Estimates from a network trained on simulations for known or invented materials (not first-principles results):

Formula, Symmetry, System, Method, Ionization potential [eV]
Ca2In2Se2S3, Pbca, (001) surface, ML-r²SCAN, 6.0